Machine-learning estimates, not calculations

Q: What does estimated HSE06 give for the W$_\text{Ga}$–Mo$_\text{Ga}$ center in monoclinic gallium oxide (remark: shallow levels aren't counted)?
A: The transition level above valence band (+4/+3) is 1.56 eV.

Q: What does ML-estimated r²SCAN give for P$_\text{i}$ diffusion in 3C-silicon carbide (singly negative)?
A: The migration barrier is 1.54 eV.

Task: estimate the ML-predicted HSE06 result for a vacancy of Al next to a vacancy of Al in θ-Al2O3 in C2/m.
Answer: binding energy (positive if they attract) (v_Al(-2) + v_Al(-2) → v_Al–v_Al(-4)) -0.66 eV

Q: What does ML-predicted HSE06 give for the v$_\text{Hf}$–Mn$_\text{Hf}$ center in monoclinic hafnium oxide in P2$_{1}$/c, no. 14?
A: The binding energy (positive if they attract) (Mn_Hf(-1) + v_Hf(0) → Mn_Hf–v_Hf(-1)) is 0.87 eV.

Q: What does surrogate HSE06 give for the Sb$_\text{La}$–Be$_\text{La}$ center in A-type lanthanum oxide (remark: shallow levels aren't counted)?
A: The transition level above valence band (+1/-1) is 3.04 eV.

Task: estimate the ML-estimated HSE06 result for C on Zn's site next to a vacancy of Zn in wurtzite ZnO in P63mc.
Answer: binding energy (positive if they attract) (Fermi level at mid-gap) 2.7 eV

Q: What does ML-predicted HSE06 give for the O$_\text{i}$–P$_\text{O}$ center in cubic yttrium oxide in Ia$\bar{3}$, no. 206?
A: The binding energy (positive if they attract) (P_O(+3) + O_i(-2) → P_O–O_i(+1)) is 4.08 eV.

Task: estimate the ML-predicted HSE06 result for the F$_\text{i}$–Ag$_\text{C}$ center in cubic diamond (carbon) (remark: shallow levels aren't counted).
Answer: transition level above valence band (0/-1) 1.86 eV